- ScReO5 (Pnma): ML-r2SCAN G 22 GPa